# Properties predicted by machine learning for real and hypothetical materials (not calculations)

Calculations on BaIr2Si2 in I4/mmm with ML-r²SCAN+rVV10 yield a bulk elastic modulus of 89 GPa.
With ML-r²SCAN with HSE06 band edges, we obtain for neodymium substituting for zirconium in ordered Zr0.75Ti0.25O2 in I-42m (remark: further charges may be stable; 4f levels left out) a (1-/0) defect level above the top of the valence band of 0.75 eV.
With ML-DFT (r2SCAN), we obtain for Sr2Zr2ScAl4Au3 in Cmcm (remark: without LO-TO splitting) an ω_max(Γ) of 323 cm-1.
Calculations on CsGaAs2O7 in Cc with ML-DFT (r2SCAN) yield an effective mass (holes) of 4.8 m_e.